Machine-learning estimates for materials that may not exist:

compound & symmetry & method & longitudinal wave velocity [km/s] \\
\hline
Pd2NiAg & P4/mmm, No. 123 & ML-DFT-r2SCAN & 4.55 \\
Er3Zn3Ga & Imm2, No. 44 & ML-DFT-r2SCAN & 3.93 \\
Rb2TiF6 & Fm-3m, No. 225 & ML-DFT-r2SCAN & 3.08 \\
Zr2ScN2 & C2/m, No. 12 & ML-DFT-r2SCAN & 7.35 \\
TbAuAl2 & Cmcm, No. 63 & ML-DFT-r2SCAN & 4.55 \\
Ta2Al7Zn24Ga5 & Pmmm, No. 47 & ML-DFT-r2SCAN & 4.73 \\
LiBa2(CN2)I3 & Fd-3m, No. 227 & ML-DFT-r2SCAN & 3.34 \\
Na5YMo4O16 & I41/a & ML-DFT-r2SCAN & 4.74 \\
Ca2VAsO6 & P21/c, No. 14 & ML-r2SCAN+U & 8.17 \\
Li6MgTe4 & Cmcm, No. 63 & ML-DFT-r2SCAN & 3.50 \\
Cs4Au7Sn2 & Pbca & ML-DFT-r2SCAN & 2.28 \\
Mg2Al & P-62m, No. 189 & ML-DFT-r2SCAN & 6.27 \\
Zn2ZrO4 & Imma, No. 74 & ML-DFT-r2SCAN & 6.50 \\
Y4Sr3 & I4/mmm, No. 139 & ML-DFT-r2SCAN & 3.40 \\
Zn3Co4Hg4Se13 & R3m & ML-r2SCAN+rVV10 & 3.72 \\
Ca4SeS3 & P4/mmm, No. 123 & ML-DFT-r2SCAN & 6.28 \\